formula & symmetry & method & elastic stiffness C13 [GPa] \\
\hline
Cu4Si4Yb3 & Pnma & ML-r²SCAN & 60 \\